Ba3Zr2S7 (space group Pnma), Nd on Ba's site by ML-hybrid DFT (HSE06) (remark: further charges may be stable; 4f levels left out) → donor level (+/0) above Ev 1.7 eV
cubic PbSe(110)/cubic CoCr2O4(110) junction by ML-r²SCAN+rVV10 with HSE06 band edges → band offset VBM(film) − VBM(substrate) 1.4 eV
monoclinic Ta6S(100)/cubic C(110) stack, coincidence cell 3 by ML-r²SCAN+rVV10 with HSE06 band edges (remark: this method failed a lab check) → Schottky barrier height for electrons 4.3 eV
c-BN(110)–Ti3Ga interface by ML-r²SCAN with HSE06 band edges (remark: this method failed a lab check) → Schottky barrier height for electrons 3.3 eV